Machine-learning estimates, not calculations

Task: estimate the estimated r2SCAN+rVV10 result for NbRh3 (100) (Pm-3m) on a vanadium diboride (10-12) (P6/mmm) substrate.
Answer: interface separation energy 4.86 J/m^2

Q: What does estimated r2SCAN+rVV10 give for titanium monoboride (001) (Pnma) on a zinc chloride (010) (Pna21) substrate (remark: this method failed a lab check: work of separation)?
A: The interface separation energy is 2.13 J/m^2.

Task: estimate the estimated r2SCAN+rVV10 result for barium selenide (100) (Fm-3m) on a Rb2CaH4 (001) (I4/mmm) substrate.
Answer: interface separation energy 0.52 J/m^2

Task: estimate the estimated r2SCAN+rVV10 result for TiRu (111) (Pm-3m) on a Nb2AlC (0001) (P63/mmc) substrate.
Answer: interface separation energy 4.91 J/m^2

Q: What does estimated r2SCAN+rVV10 give for the strontium (111)–lithium metasilicate (100) interface (remark: this method failed a lab check: a work of adhesion's change between two substrates)?
A: The work of interfacial separation per unit area is 0.42 J/m^2.

Task: estimate the estimated r2SCAN+rVV10 result for titanium aluminum carbide 312 (0001) (P63/mmc) on an aluminum tetraoxycarbide (110) (Cmc21) substrate (remark: this method failed a lab check: work of separation).
Answer: interface separation energy 1.81 J/m^2

Task: estimate the estimated r2SCAN+rVV10 result for Ti2GaN (0001) (P63/mmc) on a zinc monoantimonide (010) (Pbca) substrate (remark: this method failed a lab check: work of separation).
Answer: interface separation energy 2.87 J/m^2

Task: estimate the estimated r2SCAN+rVV10 result for TaNi2 (112) (I4/mmm) on a TiAlN2 (001) (P4/mmm) [rock salt (100)] substrate.
Answer: interface separation energy 3.84 J/m^2

Q: What does estimated r2SCAN+rVV10 give for bismuth oxyfluoride (001) (P4/nmm) on a zinc monoarsenide (010) (Pbca) substrate?
A: The interface separation energy is 0.52 J/m^2.

Task: estimate the estimated r2SCAN+rVV10 result for dysprosium dihydride (110) (Fm-3m) on a vanadium monoboride (010) (Cmcm) substrate.
Answer: interface separation energy 2.73 J/m^2

Q: What does estimated r2SCAN+rVV10 give for the platinum (001)–zinc aluminate (001) interface (remark: this method failed a lab check: a work of adhesion's change between two substrates)?
A: The work of interfacial separation per unit area is 1.56 J/m^2.

Q: What does estimated r2SCAN+rVV10 give for Cmcm YGe3(010) on R-3m YOF(0001) (remark: this method failed a lab check: work of separation)?
A: The interface separation energy is 0.93 J/m^2.

Task: estimate the estimated r2SCAN+rVV10 result for Pm-3m ScRh3(111) on I4/mcm Zr2Ni(110).
Answer: interface separation energy 4.8 J/m^2

Task: estimate the estimated r2SCAN+rVV10 result for tungsten mononitride (0001) (P-6m2) on an indium phosphide (111)A (F-43m) substrate (remark: this method failed a lab check: work of separation).
Answer: interface separation energy 3.8 J/m^2

Task: estimate the estimated r2SCAN+rVV10 result for lead fluoride (110) (Fm-3m) on a cadmium silicon arsenide (101) (I-42d) substrate.
Answer: interface separation energy 0.41 J/m^2

Q: What does estimated r2SCAN+rVV10 give for R-3m PtCoO2(0001) on R-3m RbSmS2(11-20) (remark: this method failed a lab check: work of separation)?
A: The interface separation energy is 2.33 J/m^2.

Task: estimate the estimated r2SCAN+rVV10 result for SrCaGe (001) (Pnma) on a copper(I) iodide (111)B (F-43m) substrate.
Answer: interface separation energy 0.89 J/m^2

Q: What does estimated r2SCAN+rVV10 give for erbium (10-10) (P63/mmc) on a niobium diantimonide (20-1) (C2/m) substrate?
A: The interface separation energy is 2.57 J/m^2.

Task: estimate the estimated r2SCAN+rVV10 result for TmIn3 (110) (Pm-3m) on a TbZn (111) (Pm-3m) substrate.
Answer: interface separation energy 2.42 J/m^2

Task: estimate the estimated r2SCAN+rVV10 result for tungsten (110) (Im-3m) on a BaAu2P4 (001) (Fddd) substrate (remark: this method failed a lab check: work of separation).
Answer: interface separation energy 3.62 J/m^2

Q: What does estimated r2SCAN+rVV10 give for MgAu (111) (Pm-3m) on a TmTl (111) (Pm-3m) substrate?
A: The interface separation energy is 2.24 J/m^2.

Task: estimate the estimated r2SCAN+rVV10 result for palladium monogermanide (101) (Pnma) on a zirconium diboride (11-20) (P6/mmm) substrate.
Answer: interface separation energy 3.13 J/m^2

Q: What does estimated r2SCAN+rVV10 give for tin (110) (I41/amd) on a hafnium oxide (100) (P42/nmc) substrate (remark: this method failed a lab check: work of separation)?
A: The interface separation energy is 0.8 J/m^2.

Task: estimate the estimated r2SCAN+rVV10 result for vanadium nitride (100) (Fm-3m) on a Pt2Te3 (0001) (R-3m) substrate.
Answer: interface separation energy 0.72 J/m^2